Surrogate-model predictions

Cmcm LaRh(010) on Pm-3n Nb3Ge(100) / estimated r²SCAN+rVV10 / ideal work of separation 2.47 J m-2
tetragonal AgGaSe₂(101)/orthorhombic RuSb₂(010) junction / estimated r²SCAN+rVV10 / ideal work of separation 0.72 J m-2
monoclinic Co₂Al₉(001)/B2 ErMg(110) junction / estimated r²SCAN+rVV10 / ideal work of separation 2.72 J m-2
hexagonal V₂AlC(0001)/cubic PtAl(110) junction / estimated r²SCAN+rVV10 / ideal work of separation 4.12 J m-2
AlB2-type YSi₂(10-11)/cubic ZrRu(110) junction / estimated r²SCAN+rVV10 / ideal work of separation 3.11 J m-2
trigonal Ta₂C(01-11)/anti-ThCr2Si2-type Gd₂BiO₂(001) junction / estimated r²SCAN+rVV10 / ideal work of separation 2.67 J m-2
tetragonal Ta₂Ni(101)/CsCl-type NdCd(100) junction / estimated r²SCAN+rVV10 / ideal work of separation 3.58 J m-2
P42/mnm CrO2(100) on Pm-3m RuAl(110) / estimated r²SCAN+rVV10 / ideal work of separation 2.96 J m-2
hcp Tl(0001)/cubic LuRh₂(111) junction / estimated r²SCAN+rVV10 / ideal work of separation 2.28 J m-2
hexagonal Tc(10-11)/fcc Ac(100) junction / estimated r²SCAN+rVV10 / ideal work of separation 3.01 J m-2
hexagonal AuSn(10-11)/cubic CsH(100) junction / estimated r²SCAN+rVV10 (remark: this method failed a lab check: work of separation) / ideal work of separation 0.87 J m-2
tetragonal Mo₂B(001)/CsCl-type HoHg(100) junction / estimated r²SCAN+rVV10 / ideal work of separation 3.58 J m-2
fcc Rh(100)/tetragonal V₅Si₃(110) junction / estimated r²SCAN+rVV10 / ideal work of separation 5.75 J m-2
cubic CaSe(100)/orthorhombic BiF₃(100) junction / estimated r²SCAN+rVV10 / ideal work of separation 0.83 J m-2
antiperovskite Ti₃AlN(110)/cubic BaZrO₃(110) junction / estimated r²SCAN+rVV10 (remark: this method failed a lab check: work of separation) / ideal work of separation 2.41 J m-2
Re(0001) deposited on zinc blende-structured SiC(110) / estimated r²SCAN+rVV10 (remark: this method failed its lab check) / ideal work of separation 4 J m-2